| formula | symmetry | case | functional | remark | result |
|---|---|---|---|---|---|
| Pt₃Sb gate on a-HfO₂ | - | - | ML-r2SCAN | a learned potential made the glass; this method failed a lab check | effective gate work function φ_m,eff 4.9 eV |
| orthorhombic SrPtBi₃ | Pmn2₁, orthorhombic | - | ML-r2SCAN | - | E_form -0.5 eV per atom |
| Co₂Si in contact with Si(001), with segregated Sb | - | - | ML-r2SCAN with HSE06 band edges | this method failed a lab check | Φ_Bn 0.4 eV |
| non-crystalline (SiO₂)₀.₉₈(Sc₂O₃)₀.₀₂ | - | - | ML-r2SCAN | a learned potential made the glass | estimated energy gap including band tails 5.2 eV |
| non-crystalline Si₆₂B₃₈ (at.%, density 2.537 g/cm³) | - | - | ML-r2SCAN+rVV10 | a learned potential made the glass | formation energy 0.3 eV per atom |
| monoclinic RbRa₂Sc₃Nb₂O₁₂ | C2/m, monoclinic | - | ML-r2SCAN | - | ε_inf 4.7 |
| monoclinic Pb₁₅ZnO₁₆ | Cm, monoclinic | - | ML-HSE06+D3 | - | estimated band gap E_g 2.6 eV |
| monoclinic CuAl(112̄)/cubic CaS(100) Schottky contact | - | - | ML-r2SCAN+rVV10 with HSE06 band edges | this method failed a lab check | Φ_Bn 0.9 eV |
| tetragonal InGeTaO₆ | P4₂nm, tetragonal | - | ML-r2SCAN | - | compression modulus 225 GPa |
| SrPt3As | P4/nmm | (001) surface | ML-r2SCAN | - | adsorption energy of OH calculated with the r²SCAN functional -0.7 eV |
| orthorhombic ZrGeBi (101) | Pnma, orthorhombic | - | ML-r2SCAN | - | E_ad of F using r²SCAN -2.0 eV |
| monoclinic GaTaO₄ | P2/c, monoclinic | I_O defect | ML-r2SCAN with HSE06 band edges | further charges may be stable | (+/0) charge transition level above the VBM 4.4 eV |
| cubic NbOSb (110) | F4̄3m, cubic | - | ML-RPBE | - | E_ads of CH₃ (RPBE) 0.5 eV |
| tetragonal Hf₅Si₃Bi₂Te₄As | P4mm, tetragonal | - | ML-r2SCAN | - | compression modulus 55 GPa |
| orthorhombic Al₄In₅GaP₁₀ | Pmn2₁, orthorhombic | - | ML-r2SCAN+rVV10 | - | E_form -0.5 eV per atom |
| orthorhombic Mn₂Zn₄Ni₁₂GeC₃ | Cmmm, orthorhombic | - | ML-HSE06 | - | estimated band gap E_g 0.0 eV |
| rhombohedral KRb₂Np₃O₁₂ | R3̄m, rhombohedral | - | ML-r2SCAN | - | m_h* 5 mₑ |
| NbS₂/single-layer PtTe₂ contact | - | - | ML-r2SCAN+rVV10 with HSE06 band edges | this method failed a lab check | Φ_Bn 1.0 eV |
| rhombohedral K₂Ba₂Te₃ | R3̄m, rhombohedral | - | ML-DD-RSH-CAM with spin-orbit coupling | - | estimated band gap E_g 3.2 eV |
| amorphous Al37Mg30H22Sr11 oxide | - | - | ML-r2SCAN+rVV10 | a learned potential made the glass | E 98 GPa |
| crystalline MoTi gate on a-ZrO₂, interfacial oxygen 2 nm⁻² | - | - | ML-r2SCAN | a learned potential made the glass; this method failed a lab check | effective gate work function φ_m,eff 3.7 eV |
| UCu2Ge2 | I4/mmm | - | ML-r2SCAN | - | estimated band gap E_g 0.0 eV |
| cubic SnSr₃O₄ | P4̄3m, cubic | Snᵢ defect | ML-HSE06 | further charges may be stable | (+/0) charge transition level above the VBM 1.6 eV |
| In4Se3 | R-3m | - | ML-r2SCAN+D4 | - | estimated band gap E_g 0.0 eV |